# Values estimated by a neural network

Calculations on zirconium hafnium tantalum oxide glass (Hf/(Zr+Hf+Ta) = 0.41, Ta/(Zr+Hf+Ta) = 0.15) with ML-r2SCAN+rVV10 (remark: a learned potential made the glass) yield an elastic modulus of 136 GPa.

With ML-r2SCAN+rVV10 with HSE06 band edges, we obtain for Ia-3 Sc2O3(100) on P63mc GaN(11-20) a valence band offset of the film with respect to the substrate of -1.22 eV.

Calculations on silicon scandium oxide glass (Sc/(Si+Sc) = 0.31) with ML-r2SCAN (remark: a learned potential made the glass) yield a formation energy per atom of -3.12 eV/atom.

Calculations on KCaBrI2 (P21/m) with ML-r2SCAN+rVV10 yield an electron band mass of 0.71 m₀.